# A fitted model's guesses (not first-principles results)

With ML-DFT (r2SCAN), we obtain for crystalline V3YN4 on amorphous Al2O3 (remark: a learned potential made the glass) a unrelaxed work of separation of 1.49 J/m².
Calculations on the (110) face of SnSi3Te4 (space group #31) (from the bulk band edges) with ML-r2SCAN+rVV10 yield an ionization potential of 4.48 eV.
With ML-r2SCAN+rVV10, we obtain for the (001) face of Sr4Zr3Ti3O16 (space group #119) an ionization potential of 5.38 eV.
Calculations on Ag4OS2 (space group #44) with ML-DFT (r2SCAN) yield a bulk modulus of 64 GPa.